{"formula": "In0.1875Al0.125Ga0.6875As/In0.25Ga0.75As0.375P0.625 interface, strained to AlAs0.875Sb0.125 (001)", "xc": "ML-HSE06 with spin–orbit coupling", "remark": "this method failed a lab check", "conduction band offset (In0.25Ga0.75As0.375P0.625 relative to In0.1875Al0.125Ga0.6875As) [eV]": 0.18}
{"formula": "Si1−xGex (x = 0.5)/Si1−xGex (x = 0.625) interface, strained to Si (110)", "xc": "ML-HSE06 with spin–orbit coupling", "remark": "this method failed a lab check", "conduction band offset (Si0.375Ge0.625 relative to Si0.5Ge0.5) [eV]": 0.02}
{"formula": "indium arsenide/Al0.0625Ga0.9375As0.125Sb0.875 interface, strained to In0.25Al0.75Sb (001)", "xc": "ML-HSE06 with spin–orbit coupling", "remark": "this method failed a lab check", "conduction band offset (Al0.0625Ga0.9375As0.125Sb0.875 relative to InAs) [eV]": 0.66}
{"formula": "germanium/AlP1−xSbx (x = 0.625) interface, strained to GaAs (110)", "xc": "ML-HSE06 with spin–orbit coupling", "remark": "this method failed a lab check", "conduction band offset (AlP0.375Sb0.625 relative to Ge) [eV]": -0.32}
{"formula": "In0.375Al0.625As0.875P0.125/In0.6875Ga0.3125P on InP(001)", "xc": "ML-HSE06 with spin–orbit coupling", "remark": "this method failed a lab check", "conduction band offset (In0.6875Ga0.3125P relative to In0.375Al0.625As0.875P0.125) [eV]": -0.37}
{"formula": "InAs0.875Sb0.125/In0.25Al0.25Ga0.5Sb on InP(001)", "xc": "ML-HSE06 with spin–orbit coupling", "remark": "this method failed a lab check", "conduction band offset (In0.25Al0.25Ga0.5Sb relative to InAs0.875Sb0.125) [eV]": 1.00}
{"formula": "Si1−xGex (x = 0.84375)/Si0.78125Ge0.125Sn0.09375 interface, strained to Ge (110)", "xc": "ML-HSE06 with spin–orbit coupling", "remark": "this method failed a lab check", "conduction band offset (Si0.78125Ge0.125Sn0.09375 relative to Si0.15625Ge0.84375) [eV]": -0.27}
{"formula": "InAs1−xPx (x = 0.5625)/AlxGa1−xAs (x = 0.75) interface, strained to GaAs (001)", "xc": "ML-HSE06 with spin–orbit coupling", "remark": "this method failed a lab check", "conduction band offset (Al0.75Ga0.25As relative to InAs0.4375P0.5625) [eV]": 0.63}
{"formula": "Si1−xGex (x = 0.46875)/Si0.75Ge0.21875Sn0.03125 interface, strained to Ge (001)", "xc": "ML-HSE06 with spin–orbit coupling", "remark": "this method failed a lab check", "conduction band offset (Si0.75Ge0.21875Sn0.03125 relative to Si0.53125Ge0.46875) [eV]": -0.16}
{"formula": "InxAl1−xAs (x = 0.75)/Al0.625Ga0.375As0.6875Sb0.3125 interface, strained to AlSb (001)", "xc": "ML-HSE06 with spin–orbit coupling", "remark": "this method failed a lab check", "conduction band offset (Al0.625Ga0.375As0.6875Sb0.3125 relative to In0.75Al0.25As) [eV]": 0.60}
{"formula": "InxGa1−xAs (x = 0.375)/In0.4375Al0.4375Ga0.125As0.3125P0.6875 interface, strained to InP (001)", "xc": "ML-HSE06 with spin–orbit coupling", "remark": "this method failed a lab check", "conduction band offset (In0.4375Al0.4375Ga0.125As0.3125P0.6875 relative to In0.375Ga0.625As) [eV]": 0.70}
{"formula": "InxAl1−xAs (x = 0.0625)/InxGa1−xP (x = 0.5) interface, strained to GaAs (110)", "xc": "ML-HSE06 with spin–orbit coupling", "remark": "this method failed a lab check", "conduction band offset (In0.5Ga0.5P relative to In0.0625Al0.9375As) [eV]": 0.05}
{"formula": "AlP1−xSbx (x = 0.4375)/gallium arsenide interface, strained to InP (001)", "xc": "ML-HSE06 with spin–orbit coupling", "remark": "this method failed a lab check", "conduction band offset (GaAs relative to AlP0.5625Sb0.4375) [eV]": -0.31}
{"formula": "InxAl1−xAs (x = 0.1875)/gallium antimonide interface, strained to GaAs (001)", "xc": "ML-HSE06 with spin–orbit coupling", "remark": "this method failed a lab check", "conduction band offset (GaSb relative to In0.1875Al0.8125As) [eV]": 0.04}
{"formula": "Al0.625Ga0.375As0.125Sb0.875/Zn0.8125Mg0.1875Te on GaSb(001)", "xc": "ML-HSE06 with spin–orbit coupling", "remark": "this method failed a lab check", "conduction band offset (Zn0.8125Mg0.1875Te relative to Al0.625Ga0.375As0.125Sb0.875) [eV]": 0.13}
{"formula": "Mg0.375Cd0.0625Zn0.5625O/In0.0625Al0.8125Ga0.125N on GaN(0001)", "xc": "ML-HSE06 with spin–orbit coupling", "remark": "this method failed a lab check", "conduction band offset (In0.0625Al0.8125Ga0.125N relative to Mg0.375Cd0.0625Zn0.5625O) [eV]": 0.84}